Estimated by a model fitted to DFT

| formula | space group | system | functional | remark | result |
|---|---|---|---|---|---|
| rhombohedral perovskite LaAlO3 | - | Si on the Al site beside an In atom occupying an Al site | ML-HSE06 | shallow levels aren't counted | transition level above valence band (+2/+1) 0.1 eV |
| α-quartz SiO2 | - | P occupying one Si site adjacent to the Na_Si substitutional defect | surrogate HSE06 | - | binding energy of the complex formed via Na_Si(-1) + P_Si(+1) → Na_Si–P_Si(0) 2.07 eV |
| bulk 2H-MoS2 | - | Al_Mo-Ca_Mo complex | estimated HSE06 | - | stabilization energy of the pair in Al_Mo(-1) + Ca_Mo(0) + h⁺ → Al_Mo–Ca_Mo(0) 1.12 eV |
| orthorhombic YF3 | - | Ga interstitial in charge state +1 | ML-r2SCAN | - | long-range migration barrier 0.93 eV |
| zinc-blende InP | F-43m | complex of a Mg atom occupying an In site and an extra, interstitial F atom | ML-predicted HSE06 | - | binding energy for E_F pinned at the valence band's top 0.81 eV |
| 4H-SiC | P63mc | Al occupying one C site with the H_i defect as its nearest neighbour | ML-HSE06 | - | defect-pair binding energy for Al_C(0) + H_i(+1) → Al_C–H_i(+1) 1.11 eV |
| hexagonal GaN | - | Cl substituting for N next to Na replacing a Ga atom | ML-predicted HSE06 | shallow levels aren't counted | +1/0 thermodynamic level (from VBM) 0.4 eV |
| HfO2 | - | substitutional As on the Hf sublattice diffusing with a Hf vacancy in the -3 charge state, polar orthorhombic | ML-predicted r2SCAN | - | kinetic barrier to long-range diffusion 3.1 eV |
| 2H-AlN | - | P_N-V_N complex | ML-predicted HSE06 | shallow levels aren't counted | -1/-2 charge-state transition energy above the VBM 5.38 eV |
| hexagonal La2O3 | P-3m1 | nearest-neighbor pair of an extra, interstitial O atom and substitutional Re on the La sublattice | ML-HSE06 | - | binding energy (attraction positive) for Re_La(+2) + O_i(-2) → Re_La–O_i(0) 1.19 eV |
| diamond | - | Zn-on-C substitution in the first coordination shell of Ge substituting for C | ML-HSE06 | - | association energy for Ge_C(0) + Zn_C(+1) → Ge_C–Zn_C(+1) 1.49 eV |
| MgO | Fm-3m | B on Mg's site next to Sb on Mg's site | surrogate HSE06 | shallow levels aren't counted | ε(-1/-2) − E_V 6.29 eV |
| crystalline InGaZnO4, with Ga and Zn ordered in rows | - | 1NN complex of the O-on-In substitution with a single Nb atom replacing Ga | surrogate HSE06 | - | energy released by the reaction Nb_Ga(+2) + O_In(0) → Nb_Ga–O_In(+2) 0.52 eV |
| silicon | - | complex of Ag replacing a Si atom and S on the Si site | surrogate HSE06 | shallow levels aren't counted | transition level above valence band (+2/+1) 0.02 eV |
| α-Al2O3 | - | Co interstitial paired with interstitial H | ML-predicted HSE06 | - | binding energy of the pair in charge state +2 0.07 eV |
| bixbyite O3Y2 | #206 | diffusion of interstitial vanadium, +3 charge state | ML-DFT (r2SCAN) | - | migration barrier 1.92 eV |